Properties predicted by machine learning for real and hypothetical materials (not first-principles results)

Crystal  Space group  Functional  Result
rhombohedral MnHgI4  R-3m, No. 166  ML-r2SCAN+U+rVV10 shifted to the HSE06 gap  ordinary index n_o at 589 nm (E ⊥ c) 2.49
orthorhombic Pb2Ag5Ca  Immm, No. 71  ML-r²SCAN  lowest plasma frequency ω_p 4.51 eV